Task: estimate the ML-r2SCAN+U result for LiNiAl2O4 (space group C2/m).
Answer: K0 178 GPa

Task: estimate the ML-HSE06+SOC result for the GaAs0.0625Sb0.9375/Al0.9375Ga0.0625Sb heterojunction on a (001) GaAs0.0625Sb0.9375 substrate (remark: this method failed a lab check).
Answer: ΔEv (first layer relative to the second layer) 0.37 eV

Task: estimate the ML-r2SCAN+rVV10 result for TlIn2F7 (space group Pbam).
Answer: predicted E_gap 4.19 eV

Task: estimate the ML-r2SCAN+rVV10 with HSE06 band edges result for Ca2Ga2O5 (010) [Ima2] on top of CaO (100) [Fm-3m].
Answer: ΔEv (film relative to the substrate) -0.25 eV

Q: What does ML-r2SCAN+rVV10 with HSE06 band edges give for Zn (0001)/wurtzite-type GaN (11−20)?
A: The Schottky barrier to the conduction band is 1.09 eV.

Task: estimate the ML-r2SCAN+U result for LaMoO3 (space group R-3c).
Answer: predicted E_gap 2.98 eV

Q: What does ML-DFT-r2SCAN give for Ge3 La2 Mg1 Pd4 (space group P-4m2, no. 115)?
A: The plasma energy ħω_p is 3.87 eV.

Task: estimate the ML-r2SCAN with HSE06's shift result for amorphous Si55Al29B16 oxynitride with 45% N (remark: a learned potential made the glass; this method failed a lab check).
Answer: predicted optical band gap (Tauc) 5.21 eV

Task: estimate the ML-r2SCAN+rVV10 with HSE06 band edges result for the NiAl (110)/PtTe2 monolayer contact (remark: this method failed a lab check).
Answer: Schottky barrier to the conduction band 0.86 eV

Task: estimate the ML model of the study of adsorption in HSE06+D4 (starting from r2SCAN's structures) result for a (110)-oriented surface of Mn1 Si1 (space group P2_13, no. 198).
Answer: C* adsorption energy ΔE_ads (hybrid DFT, HSE06+D4) 2.45 eV

Q: What does ML-r2SCAN with HSE06 band edges give for arsenic on the germanium site in As2 Be1 Ge1 (space group Pca2_1, no. 29) (remark: further charges may be stable)?
A: The trap level Et − Ev (1+/0) is 0.76 eV.

Task: estimate the ML-DFT-r2SCAN result for B2 C1 Mn2 Ti1 (space group I4/mmm, no. 139).
Answer: plasma energy ħω_p 2.99 eV